Surrogate-model predictions

Formula; Theory; Remark; Work of separation W_sep [J/m2]
Ta (110) [Im3̄m]/Cu₃Ge (100) [Pmmn] interface; surrogate r2SCAN+rVV10; -; 3.75
F-43m InP(100) on F-43m TiPtGe(100); surrogate r2SCAN+rVV10; -; 3.09
NaH (100) [Fm3̄m]/MgS (100) [Fm3̄m] interface; surrogate r2SCAN+rVV10; -; 0.35
I4/mmm BaO2(001) on I41/amd TiO2(112); surrogate r2SCAN+rVV10; -; 0.72
Pm-3m SrTl(110) on P4/mmm BaNb4O6(001); surrogate r2SCAN+rVV10; -; 1.17
PbS (110) [Fm3̄m]/As₂Se₃ (010) [P2₁/c] interface; surrogate r2SCAN+rVV10; -; 0.4
Fm-3m ThN(111) on R-3m KDyS2(10-14); surrogate r2SCAN+rVV10; this method failed a lab check: work of separation; 1.55
VRh₃ (111) [Pm3̄m]/Au (111) [Fm3̄m] interface; surrogate r2SCAN+rVV10; -; 3.2